Estimates, from a fitted model

For each compound: ML-estimated cell parameter c [Å]; ML-estimated Debye temperature [K]; ML-estimated polycrystalline shear modulus [GPa]; ML-estimated thermal conductivity [W/(m K)]; ML-estimated bulk modulus B [gigapascals]
Y3Co8In4 (P63mc), 6.48 290 43.9 10 105
Li₂Hf₀.₉Zr₀.₁SeO₆ (R3), 12.99 510 70 3.0 111
SnTe₂ (I4/mcm), 8.13 160 14.8 1.2 29.7
La₃Te(ClO₂)₃ (P6₃/m), 6.70 320 37.7 1.6 88
NdB3Cu (I4mm), 9.65 570 104 30 151
KLaTe₄ (P4/nbm), 9.47 180 15.7 1.0 28.4
BaMgPCl (P4/nmm), 12.66 310 25.9 2.2 41.5
ZrMoPt₅ (P4/mmm), 8.32 310 108 18 242
NaAl₃SiS₇ (P6₃), 9.15 340 20.1 1.5 37.1
DyFe₂P₂ (I4/mmm), 9.45 410 82 12 108
PrZnSi (P6/mmm), 6.08 360 58 11 80
Co₀.₁Ru₀.₉O₂ (P4₂/mnm), 4.160 550 93 17 267
Cs₂NaAg₃C₆N₆ (P3̄1m), 8.52 170 8.2 0.9 18.7
SrBiPd (P63/mmc), 7.69 180 22.4 15 54
CsAsCl₆ (R3̄), 12.13 140 5.2 0.9 9.9
Sr₅Re₃BrO₁₅ (P6₃cm), 10.38 290 29.1 1.5 62